Sr2RhGa (R3m)
functional: ML-r2SCAN+rVV10
cohesive energy of the solid: 3.64 eV atom⁻¹

LaGaAs2 (Pna21)
functional: ML-r2SCAN
cohesive energy of the solid: 4.11 eV atom⁻¹

tetragonal C2Mg2Rh (I4/mmm, #139)
functional: ML-r2SCAN
cohesive energy of the solid: 4.90 eV atom⁻¹

orthorhombic NbO7SbSrZn (Cmcm, #63)
functional: ML-r2SCAN
cohesive energy of the solid: 5.28 eV atom⁻¹

monoclinic IrO2Pb6 (C2/m, #12)
functional: ML-r2SCAN+rVV10
cohesive energy of the solid: 3.91 eV atom⁻¹

rhombohedral Au2Mg3N2 (R-3m, #166)
functional: ML-r2SCAN
cohesive energy of the solid: 3.60 eV atom⁻¹

SrZr3O (Cmcm)
functional: ML-r2SCAN
cohesive energy of the solid: 5.31 eV atom⁻¹

rhombohedral CsSe14Si7 (R-3, #148)
functional: ML-r2SCAN+rVV10
cohesive energy of the solid: 3.85 eV atom⁻¹

rhombohedral MgNiY6 (R-3m, #166)
functional: ML-r2SCAN
cohesive energy of the solid: 3.94 eV atom⁻¹

tetragonal Ca2In2O9Sn2 (I41/a, #88)
functional: ML-r2SCAN
cohesive energy of the solid: 4.96 eV atom⁻¹

monoclinic Au3Pd2Sn8 (P2/m, #10)
functional: ML-r2SCAN
cohesive energy of the solid: 3.60 eV atom⁻¹

rhombohedral CrNbSi4Zr2 (R-3m, #166)
functional: ML-r2SCAN
cohesive energy of the solid: 5.58 eV atom⁻¹

HfCu2Re3Si2Ni3 (P1)
functional: ML-r2SCAN
cohesive energy of the solid: 5.78 eV atom⁻¹

Mg3Ta6O11 (P2/m)
functional: ML-r2SCAN+rVV10
cohesive energy of the solid: 7.04 eV atom⁻¹

tetragonal Ba2Ge2S8Ti (P4bm, #100)
functional: ML-r2SCAN
cohesive energy of the solid: 4.42 eV atom⁻¹

C15H12P4O (P-1)
functional: ML-r2SCAN+rVV10
cohesive energy of the solid: 5.08 eV atom⁻¹

orthorhombic GeLa2Mg2Pd2Si (Ama2, #40)
functional: ML-r2SCAN
cohesive energy of the solid: 4.28 eV atom⁻¹

tetragonal Ge3TaZn2 (P4/mmm, #123)
functional: ML-r2SCAN
cohesive energy of the solid: 3.63 eV atom⁻¹

monoclinic CrZn3 (P21/m, #11)
functional: ML-r2SCAN
cohesive energy of the solid: 1.99 eV atom⁻¹

orthorhombic Ga3Ge2SrY (Ama2, #40)
functional: ML-r2SCAN
cohesive energy of the solid: 3.70 eV atom⁻¹

monoclinic Bi6CuRh2 (Cm, #8)
functional: ML-r2SCAN
cohesive energy of the solid: 3.28 eV atom⁻¹

orthorhombic Ge4Sr3Y3 (Amm2, #38)
functional: ML-r2SCAN
cohesive energy of the solid: 4.07 eV atom⁻¹

K3Yb(SO4)3 (Cc)
functional: ML-r2SCAN
cohesive energy of the solid: 4.64 eV atom⁻¹

Au4BeCd3 (R3m)
functional: ML-r2SCAN+rVV10
cohesive energy of the solid: 2.96 eV atom⁻¹